Crystal, Symmetry, Method, Result
Ga2ZnSe2O2, #1, ML-DFT-r2SCAN, peak electromechanical coupling k² of the shear thickness mode 2.6 %
Nb-V-Mn compound NbVMn, #148, ML-DFT-r2SCAN, solar absorptance at zero transmittance 36.8 %
Hf-Nb-Os-Bi compound Hf4NbOsBi2, #156, ML-DFT-r2SCAN, optical reflectivity R at 650 nm 52.4 %
R-3m Sb2Te2Se(0001) on F-43m CdTe(110), -, ML-r2SCAN+rVV10, interface dipole potential -0.09 eV